Machine-learning estimates, not calculations

Compound  Space group  Case  Functional  Remark  Result
InGaZnO4  P2/m  first-neighbour pair formed by P substituting for Zn and P substituting for Ga, an ordered alloy  estimated HSE06  shallow levels aren't counted  E(+3/+1) − E_VBM 2.65 eV
anatase TiO2  -  complex of fluorine at an oxygen site and molybdenum at a titanium site  ML-HSE06  shallow levels aren't counted  transition level for +3/+2 relative to the VBM 2.75 eV
monoclinic HfO2  P21/c  fluorine substituting for oxygen paired with interstitial lithium  ML-HSE06  shallow levels aren't counted  position of the 0/-2 level above the VBM 5.61 eV
rock-salt MgO  -  substitutional Ti on the Mg site immediately neighbouring an interstitial Cl atom  ML-predicted HSE06  shallow levels aren't counted  +2/+1 ionization level above the VBM 2.65 eV